KAu3SnSi2Te6 (R3) by ML-r2SCAN+rVV10 → CBM effective mass 0.50 m_0
RhHSeS (R3m, rhombohedral) by ML-r2SCAN+rVV10 → mh* 1.09 m_0
BaCaMgSn2Pt8 (P4/mmm, tetragonal) by ML-r²SCAN → enthalpy of formation -0.70 eV atom⁻¹
amorphous Sc-doped Nb2O5 (16 cation % Sc) by ML-r2SCAN+rVV10 (remark: a learned potential made the glass) → energy of formation from the elements -2.98 eV atom⁻¹
Mg3CaSb2O9 (C2/c) by ML-HSE → high-frequency relative permittivity 3.25
Mg2CdUO6 (P2_1/c, monoclinic) by ML-HSE → high-frequency relative permittivity 3.91
cubic SrTiO3(100) covered by hexagonal Cd(0001) by ML-r2SCAN+rVV10 with HSE06 band edges (remark: this method failed a lab check) → ΦBn 0.23 eV
interface between HfN and Ge(100) by ML-r2SCAN with HSE06 band edges (remark: this method failed a lab check) → ΦBn 0.64 eV